A fitted model's guesses for possibly hypothetical materials

[ML-r²SCAN] rubidium barium copper selenide Rb4Ba6CuSe [C2/m]: √⟨v_F²⟩ = 2.44 ×10⁵ m/s
[ML-r²SCAN] intermetallic BaRh6Al4 [P1]: √⟨v_F²⟩ = 3.27 ×10⁵ m/s
[ML-r²SCAN] V3Ni3Al2 [R3m]: √⟨v_F²⟩ = 1.75 ×10⁵ m/s
[ML-r²SCAN] NbCo9Cu2Tc7Ni9 [R3m]: √⟨v_F²⟩ = 1.86 ×10⁵ m/s
[ML-r²SCAN] intermetallic La5AuIn4 [P4/mmm]: √⟨v_F²⟩ = 3.96 ×10⁵ m/s
[ML-r²SCAN] intermetallic Sc2Ir2Al [C2/c]: √⟨v_F²⟩ = 2.83 ×10⁵ m/s
[ML-r²SCAN] intermetallic YNi2Cu3 [Imm2]: √⟨v_F²⟩ = 4.19 ×10⁵ m/s
[ML-r²SCAN+rVV10] calcium gold antimonide CaAuSb [I4/mmm]: √⟨v_F²⟩ = 5.31 ×10⁵ m/s
[ML-r²SCAN] intermetallic BaSr6Mg2 [C2/m]: √⟨v_F²⟩ = 3.16 ×10⁵ m/s
[ML-r²SCAN] intermetallic Sc3Pd12Ga [Cm]: √⟨v_F²⟩ = 3.61 ×10⁵ m/s
[ML-r²SCAN] Hf11Mn4Ni3C4N12 [Cmmm]: √⟨v_F²⟩ = 3.53 ×10⁵ m/s
[ML-r²SCAN] NiPd2Au [P4/mmm]: √⟨v_F²⟩ = 5.24 ×10⁵ m/s
[ML-r²SCAN] intermetallic TiMoTc [Cmmm]: √⟨v_F²⟩ = 6.46 ×10⁵ m/s
[ML-r²SCAN] indium selenide In15Se19 [P-6m2]: √⟨v_F²⟩ = 4.90 ×10⁵ m/s
[ML-r²SCAN] chromium aluminum phosphide Cr2AlP [P4/mmm]: √⟨v_F²⟩ = 3.15 ×10⁵ m/s
[ML-r²SCAN] barium iridium silver nitride Ba2IrAgN [P4/mmm]: √⟨v_F²⟩ = 6.72 ×10⁵ m/s
[ML-r²SCAN] MnZrSC [P-3m1]: √⟨v_F²⟩ = 3.33 ×10⁵ m/s
[ML-r²SCAN] tin indium silicide Sn8In2Si [P-1]: √⟨v_F²⟩ = 7.30 ×10⁵ m/s
[ML-r²SCAN] Ba3Cd2In6Fe2Pd15 [R3m]: √⟨v_F²⟩ = 4.01 ×10⁵ m/s
[ML-r²SCAN] SnGePt4Au2 [P-3]: √⟨v_F²⟩ = 6.93 ×10⁵ m/s
[ML-r²SCAN] Nb2VTa3 [P4/mmm]: √⟨v_F²⟩ = 3.79 ×10⁵ m/s
[ML-r²SCAN] intermetallic Cd4CoIr [P4/mmm]: √⟨v_F²⟩ = 5.81 ×10⁵ m/s
[ML-r²SCAN+rVV10] SrCe4ZnSn2Sb4 [Pm]: √⟨v_F²⟩ = 2.03 ×10⁵ m/s
[ML-r²SCAN] Hf3Be2Cu16Si6Pt3 [Pmma]: √⟨v_F²⟩ = 4.66 ×10⁵ m/s